Estimated by a model fitted to DFT

Within ML-r2SCAN+rVV10, Pm-3m HoTl(110) on R-3m RbTbSe2(10-14) (remark: this method failed a lab check: work of separation) is found to have an ideal work of separation of 0.84 J/m^2.

Y2BiO2(101) with a TiAl(101) overlayer was studied in ML-r2SCAN+rVV10, where its ideal work of separation equals 1.61 J/m^2.

Y3TaO7(100) with a HoTl(110) overlayer was studied in ML-r2SCAN+rVV10 (remark: this method failed a lab check: work of separation), where its ideal work of separation equals 1.8 J/m^2.

Within ML-r2SCAN+rVV10, LaSn3(100) with a Mo3Si(100) overlayer is found to have an ideal work of separation of 3.47 J/m^2.

P63/mmc LiO(10-12) on I41/amd ScVO4(110) was studied in ML-r2SCAN+rVV10, where its ideal work of separation equals 1.25 J/m^2.

Pnma PdSi(011) on C2/c LaNbO4(010) was studied in ML-r2SCAN+rVV10 (remark: this method failed a lab check: work of separation), where its ideal work of separation equals 0.96 J/m^2.

TaB(010) with a NbB2(0001) overlayer was studied in ML-r2SCAN+rVV10, where its ideal work of separation equals 6.02 J/m^2.

Fm-3m LiH(100) on I41/amd BaCu2O2(001) was studied in ML-r2SCAN+rVV10, where its ideal work of separation equals 0.91 J/m^2.

Within ML-r2SCAN+rVV10, LaYO3(110) with a Bi(0001) overlayer (remark: this method failed a lab check: work of separation) is found to have an ideal work of separation of 0.41 J/m^2.

Ta2C(0001) with a LaCu2(10-11) overlayer was studied in ML-r2SCAN+rVV10, where its ideal work of separation equals 3.24 J/m^2.

Within ML-r2SCAN+rVV10, BaMgF4(010) with a Pd(111) overlayer (remark: this method failed a lab check: work of separation) is found to have an ideal work of separation of 0.51 J/m^2.

Within ML-r2SCAN+rVV10, trigonal GeO2(10-11) with a Ta5Si3(110) overlayer (remark: this method failed a lab check: work of separation) is found to have an ideal work of separation of 3.39 J/m^2.